Estimates from a network trained on simulations for possibly hypothetical materials.

Formula & Space group & System & Method & Remark & Result \\
\hline
Y7ScV8O32 & I-4, no. 82 & at T = 300 K & ML-r2SCAN meta-GGA & - & heat capacity at constant volume (Cv) 2.6 MJ/(m³ K) \\
Sc2InAg6 & C2/m, no. 12 & - & ML-r2SCAN meta-GGA & - & √⟨v_F²⟩ 5.1 ×10⁵ m/s \\
AuBiTeO6 & C2/m, no. 12 & - & ML-HSE06 hybrid DFT & - & estimated minimum direct energy gap 2.5 eV \\
NaBeH21C10IN5 & P-1, no. 2 & - & ML-r²SCAN with spin–orbit coupling & - & valence-band linear Rashba/Dresselhaus spin-splitting coefficient 0.000 eV Å \\
oP10-CrB4 (101)/rhombohedral cadmium chloride (0001) interface & - & - & ML-r²SCAN+rVV10 with HSE06 band edges & this method failed a lab check & p-type SBH 3.9 eV \\
CrPd12Sn3 & P4/mmm, no. 123 & - & ML-r2SCAN meta-GGA & - & √⟨v_F²⟩ 2.6 ×10⁵ m/s \\
BeReON2H & R3m & - & ML-r2SCAN meta-GGA & - & pressure coefficient of the band gap dE_g/dP -3 meV/GPa \\
BiFe2ScO6 & R3, no. 146 & - & ML-r²SCAN+U & - & elastic stiffness C44 73 GPa \\